# Estimates from a network trained on simulations for materials that may not exist

ML-r2SCAN+rVV10 run on calcium zinc selenide (CaZnSe2) [R32], (0001) face, from the bulk band edges finished: ionization energy = 5.9 eV
ML-r2SCAN run on Ba3FeSb2O9 [P63/mmc], (0001) surface, from the bulk band edges finished: ionization energy = 3.3 eV
ML-r2SCAN+rVV10 run on TlH3Br4(0001) [P312], from the bulk band edges finished: ionization energy = 6.5 eV
ML-HSE06 run on Ba2Na2NiO2Se2(103) [I4/mmm], from the bulk band edges finished: ionization energy = 4.2 eV
ML-r2SCAN+rVV10 run on silver niobium fluoride (AgNb2F12) [P-1], (101) face, from the bulk band edges finished: ionization energy = 9.5 eV
ML-r2SCAN+U run on YAgOS [Pcca], (001) surface, from the bulk band edges finished: ionization energy = 5.6 eV
ML-HSE06 run on OsOF2(100) [P21/c], from the bulk band edges finished: ionization energy = 7.9 eV
ML-r2SCAN+U run on TiV3P8O28(112) [I41/a], from the bulk band edges finished: ionization energy = 7.9 eV